Machine-learning estimates for real and hypothetical materials.

ML-HSE06 hybrid DFT run on CoH10C9O9 (space group Cmm2) finished: electronic contribution to the dielectric constant = 2.67
ML-r2SCAN meta-GGA run on Bi1 O13 P3 Sr4 (space group P2_1/m) finished: r2SCAN-calculated ε_inf = 3.04
ML-HSE06 hybrid DFT run on Ca2 Cl6 Pb1 (space group P-31m) finished: electronic contribution to the dielectric constant = 3.07
ML-r2SCAN meta-GGA run on C20H18OS (space group P21) finished: r2SCAN-calculated ε_inf = 3.04
ML-r2SCAN meta-GGA run on Bi1 O3 Y1 (space group P4/nmm) finished: r2SCAN-calculated ε_inf = 5.46
ML-HSE06 hybrid DFT run on Cu3 Fe3 O14 Sb1 Si2 (space group P321) finished: electronic contribution to the dielectric constant = 3.64
ML-HSE06 hybrid DFT run on O3 Sb1 Sm1 (space group Pnma) finished: electronic contribution to the dielectric constant = 4.69
ML-HSE06 hybrid DFT run on O2 Sn1 Zn1 (space group Pnnm) finished: electronic contribution to the dielectric constant = 4.71
ML-HSE06 hybrid DFT run on Fe2 O15 S4 (space group Cc) finished: electronic contribution to the dielectric constant = 2.91
ML-HSE06 hybrid DFT run on Ca2 Ga3 La3 O11 (space group C2/c) finished: electronic contribution to the dielectric constant = 3.65
ML-HSE06 hybrid DFT run on Al4 Mo2 O14 Zr1 (space group P2_1) finished: electronic contribution to the dielectric constant = 3.72
ML-r2SCAN meta-GGA run on Nb2 O10 P1 V1 (space group P4_2/m) finished: r2SCAN-calculated ε_inf = 4.79
ML-HSE06 hybrid DFT run on Li3 Mn2 O5 (space group P-1) finished: electronic contribution to the dielectric constant = 4.54
ML-r2SCAN meta-GGA run on F6 Ga1 Mn1 Rb1 (space group Pnma) finished: electronic contribution to the dielectric constant = 2.18
ML-r2SCAN meta-GGA run on LiBO2 (space group Cm) finished: electronic contribution to the dielectric constant = 2.67
ML-HSE06 hybrid DFT run on TiGa2SrO6 (space group C2/c) finished: electronic contribution to the dielectric constant = 3.26
ML-r2SCAN+U and HSE06 run on B1 H4 Na1 O4 (space group Cmce) finished: electronic contribution to the dielectric constant = 2.24
ML-HSE06 hybrid DFT run on FeF2·2H2O (space group C2/m) finished: electronic contribution to the dielectric constant = 2.22
ML-HSE06 hybrid DFT run on PdRhF6 (space group R-3) finished: electronic contribution to the dielectric constant = 5.41
ML-HSE06 hybrid DFT run on Ga2 La1 O6 Y1 (space group C2) finished: electronic contribution to the dielectric constant = 3.93
ML-r2SCAN meta-GGA run on Ba2 Ga1 N1 O2 (space group P6_3mc) finished: r2SCAN-calculated ε_inf = 4.69
ML-r2SCAN and r2SCAN+rVV10 run on Cl1 Er1 H2 O2 (space group P2_1/m) finished: electronic contribution to the dielectric constant = 3.35
ML-r2SCAN and r2SCAN+rVV10 run on Ba1 Be1 Ca1 P2 (space group Cmc2_1) finished: electronic contribution to the dielectric constant = 8.2
ML-r2SCAN meta-GGA run on Lu3 O7 Ta1 (space group C222_1) finished: r2SCAN-calculated ε_inf = 4.26